Estimates from a network trained on simulations for materials that may not exist.

| Compound | Space group | Case | Theory | Remark | Result |
|---|---|---|---|---|---|
| LiScTe2 | R-3m | (11-20) surface, from the bulk band edges | ML-DFT (r2SCAN) | - | ionization energy 4.97 eV |
| Ni(001) on CeO2(111) (fluorite structure) | - | - | ML-r2SCAN+rVV10 | this method failed a lab check | work of interfacial separation per unit area 2.05 J/m^2 |
| Cu (110)/α-In2Se3 monolayer (tetrahedral In down) | - | - | ML-r2SCAN+rVV10 | - | energy per unit area to separate the interface into unrelaxed slabs 0.92 J/m^2 |
| Sc6Ni2Au | Immm | (101) face | ML-DFT (PBEsol) | - | surface energy 1.48 J/m^2 |
| Nb5Fe6Al | Immm | (015) surface | ML-DFT (r2SCAN) | - | surface energy 2.57 J/m^2 |
| Co-Fe-P-Ta amorphous alloy (18 at.% Fe, 8 at.% P and 3 at.% Ta, balance Co) | - | - | ML-DFT (r2SCAN) | a learned potential made the glass; the modulus is about 15% above a fully relaxed glass's | elastic modulus 160 GPa |
| ScSiRhPd | F-43m | - | ML-DFT (r2SCAN) | - | plasma frequency ωp 5.01 eV |
| Al | P6_3/mmc | dilute V solute | ML-DFT (r2SCAN) | - | solution energy referenced to the solute's elemental chemical potential -0.62 eV |
| CTa deposited on Al2O3 | - | - | ML-DFT (r2SCAN) | a learned potential made the glass | work per unit area to separate the interface without relaxation 1.58 J/m^2 |
| Dy4Fe2As2S7O7 | P-3m1 | - | ML-r2SCAN+U | - | average electron effective mass 4.4 m0 |
| amorphous Si77Ni23 oxide | - | - | ML-r2SCAN+rVV10 | a learned potential made the glass | energy of formation from the elements -2.79 eV per atom |
| Sb2TeSe2 | R-3m | (0001) surface, from the bulk band edges | ML-hybrid DFT (HSE06) | - | ionization energy 5.34 eV |
| Mg3Pt2Cu | Cmmm | (021) surface | ML-DFT (r2SCAN) | - | Ead of O using r²SCAN -0.72 eV |
| monolayer TiS3 on Rh(110) | - | - | ML-r2SCAN+rVV10 | - | energy per unit area to separate the interface into unrelaxed slabs 3.07 J/m^2 |
| amorphous SiO2/HfO2 with an oxide layer of 75% Pb and 25% Sc | - | - | ML-DFT (r2SCAN) | a learned potential made the glass; this method failed a lab check; the HfO2 is largely crystalline | ΔVT -0.759 V |
| GeAsSe | C2/m | As_i diffusion, ion charge: 1, path: the easiest | ML-HSE06 on a learned potential's paths | - | migration energy ΔEm 0.44 eV |
| Na5CuPdF12 | R-3 | - | ML-DFT (r2SCAN) | - | bulk elastic modulus 43.4 GPa |
| RbPN2 | C2/c | calcium dopant on a rubidium site | ML-DFT (r2SCAN) | further charges may be stable | transition level ε(0/-1) measured from the VBM 4.24 eV |
| Sr2Zn2Sb3 | C2/m | (001) face, from the bulk band edges | ML-r2SCAN+rVV10 | - | ionization energy 3.54 eV |
| Mg2CdZnTe4 | P-3m1 | - | ML-r2SCAN+rVV10 | - | average electron effective mass 0.223 m0 |
| amorphous Ta44Si32Zr24 oxide | - | - | ML-r2SCAN+rVV10 | a learned potential made the glass | ρ 5.42 g/cm³ |
| amorphous Zr72Ta16Al12 oxide | - | - | ML-r2SCAN+rVV10 | a learned potential made the glass | elastic modulus 134 GPa |
| Tl3(SiO3)F | R-3c | thallium interstitial | ML-r2SCAN with HSE06 band edges | further charges may be stable | transition level ε(+1/0) measured from the VBM 2.48 eV |
| MgLaIrO6 | P-31c | - | ML-hybrid DFT (HSE06) | - | predicted band gap Eg 0.25 eV |